ML-r²SCAN+rVV10 predicts that C₁₀H₈O₈Zn (C2/c) has a valence-band separation Ev1 − Ev2 of 0.025 eV.
ML-r²SCAN+rVV10 gives C₁₅H₁₇ClO₃Cr (P1̄) a predicted minimum direct band gap of 3.27 eV.